Predictions of a model fitted to DFT

With ML-r²SCAN, we obtain for the (0001) surface of TiNb3Sn2B2 in P3m1 a WF of 4.73 eV.
Calculations on Sr<sub>11</sub>(SeN<sub>2</sub>)<sub>2</sub>N<sub>6</sub> in C2/m with ML-r²SCAN yield an electron effective mass of 1.28 m0.
With ML-HSE06 + SOC, we obtain for Si0.78125Ge0.125Sn0.09375/Ge0.9375Sn0.0625 on Si(110) (remark: this method failed a lab check) a conduction band offset (second layer relative to the first layer) of 0.14 eV.
Calculations on a-HfLaYON (31.2 at.% Hf, 6.6 at.% La, 1.2 at.% Y, 34.8 at.% O and 26.2 at.% N) with ML-r2SCAN+rVV10 (remark: a learned potential made the glass) yield a tensile modulus of 138 GPa.
Calculations on amorphous SiO2/HfO2 with an oxide layer of 50% B and 50% Eu with ML-r²SCAN (remark: a learned potential made the glass; this method failed a lab check; the HfO2 is largely crystalline) yield a threshold voltage shift ΔV<sub>th</sub> of -0.340 V.
Calculations on the interface between CoAl(110) and CaMoO<sub>4</sub>(001) (scheelite structure) with ML-r2SCAN+rVV10 (remark: this method failed a lab check) yield a work of separation of 0.86 J m⁻².
Calculations on PtTcF<sub>6</sub> in Fm-3m with ML-r²SCAN yield a formation energy of -1.90 eV per atom.
Calculations on CaLa<sub>7</sub>InAg<sub>7</sub>Au<sub>8</sub> in Cmmm with ML-r²SCAN yield a formation energy of -0.64 eV per atom.
Calculations on a Ca<sub>3</sub>Ga gate electrode on a-Al<sub>2</sub>O<sub>3</sub>, with 7 interfacial O atoms per nm² with ML-r²SCAN (remark: a learned potential made the glass; this method failed a lab check) yield a metal gate effective work function of 3.24 eV.
With ML-r2SCAN+U, we obtain for Mg<sub>3</sub>FeO<sub>7</sub>F<sub>3</sub> in Amm2 a predicted E<sub>gap</sub> of 1.25 eV.
Calculations on a BeIn<sub>2</sub>O<sub>4</sub>(001) slab in P2<sub>1</sub>/c (from the bulk band edges) with ML-HSE yield an ionization energy of 7.53 eV.
With ML-r²SCAN, we obtain for La<sub>3</sub>Co<sub>3</sub>Ag in P6<sub>3</sub>/m a G-modulus of 16.1 GPa.